Estimated by a model fitted to DFT

| Compound | Theory | Remark | Work of separation [J/m²] |
|---|---|---|---|
| cubic Ca(111) on a cubic Nb(110) substrate | surrogate r2SCAN+rVV10 | - | 2 |
| orthorhombic SrZnO₂(100) on a cubic Mg₂Ge(110) substrate | surrogate r2SCAN+rVV10 | - | 1 |
| cubic ThSe(100) on a cubic KMgF₃(100) substrate | surrogate r2SCAN+rVV10 | this method failed a lab check: work of separation | 0.5 |
| R-3m TlSbTe2(10-14) on I4/mmm Rb2CaH4(001) | surrogate r2SCAN+rVV10 | - | 0.3 |
| K(110) on TaSi2(0001) (C40 structure) | surrogate r2SCAN+rVV10 | this method has passed no lab check, and failed one on pairs that react | 1 |
| tetragonal Ta₂Si(101) on a hexagonal CdS(11-20) substrate | surrogate r2SCAN+rVV10 | this method failed a lab check: work of separation | 1.9 |
| CuPd(110) on a MgF₂(100) substrate | surrogate r2SCAN+rVV10 | this method failed a lab check: a work of adhesion's change between two substrates | 0.4 |
| tetragonal Bi₂O₂Te(103) on a cubic SnF₃(110) substrate | surrogate r2SCAN+rVV10 | - | 0.5 |